Surrogate-model predictions

According to ML-r2SCAN+rVV10, Pbcn V2C(110) on Pm-3n Nb3Au(110) has a work of separation of 5.5 J/m².
According to ML-r2SCAN+rVV10, a cubic PbTe(110)/hexagonal BeO(0001)B junction has a work of separation of 0.59 J/m².
At the ML-r2SCAN+rVV10 level, a tetragonal TiSb2(101)/tetragonal PdHg(111) junction shows a work of separation of 2.05 J/m².
At the ML-r2SCAN+rVV10 level, a hexagonal NbN(10-10)/trigonal Pr2O2S(0001) junction (remark: this method failed a lab check: work of separation) shows a work of separation of 1.01 J/m².